Surrogate-model predictions for materials that may not exist (not first-principles results)

| crystal | space group | system | method | remark | result |
|---|---|---|---|---|---|
| La2OS2 | Cmc21 | evaluated at temperature T = 300 K | ML-r²SCAN | - | isotopically pure lattice thermal conductivity 2.63 W/m·K |
| Er2Ni2In | Cmmm | (010) surface | ML-RPBE | - | RPBE adsorption energy of H -0.66 eV |
| Ta (110)/ML MoTe2 | - | - | ML-r²SCAN+rVV10 with HSE06 band edges | this method failed a lab check | Φ_Bn 0.67 eV |
| ZnGeAsP | I212121 | - | ML-r²SCAN | - | electron band mass 0.252 m_0 |
| FeZn4O5 | P21 | - | ML-r²SCAN+rVV10 | - | K_0 150 GPa |
| Bi3PO3 | C2/m | - | ML-r²SCAN | - | static dielectric constant κ 38.9 |
| Sr2InGa2 | P-4m2 | - | ML-r²SCAN | - | rigidity modulus 26.3 GPa |
| Mg2K3SbO6 | C2/m | - | ML-r²SCAN | - | rigidity modulus 61 GPa |
| Cs3MnBr7 | P4/mbm | evaluated at temperature T = 300 K | ML-r²SCAN+U+rVV10 | - | isotopically pure lattice thermal conductivity 0.37 W/m·K |
| orthorhombic CaCl2 (010) contacted by tetragonal MnGa (110), coincidence cell 2 | - | - | ML-r²SCAN+rVV10 with HSE06 band edges | this method failed a lab check | Φ_Bn 2.93 eV |
| TaNb2CuO8 | Cm | (11-1) surface | an ML model of the study of adsorption in HSE06+D4 (starting from r²SCAN's structures) | - | adsorption energy of chlorine from HSE06 with the D4 dispersion correction -0.55 eV |
| AgTe2 | Pa-3 | - | ML-r²SCAN | - | predicted band gap 0.00 eV |
| Ti2RuO6 | Pbcn | - | ML-r²SCAN | - | hole eff. mass 5.0 m_0 |
| Al0.38Sc0.36Se0.2Si0.06 glass | - | - | ML-r²SCAN+rVV10 | a learned potential made the glass | gravimetric density 3.49 g/cm³ |
| La2PtZn7 | P-4m2 | (112)-oriented surface | ML-RPBE | - | adsorption energy of OH calculated with the RPBE functional -1.13 eV |
| W2Ir | I4/mcm | (001)-oriented surface | ML-r²SCAN | - | H adsorption energy (r2SCAN) -0.84 eV |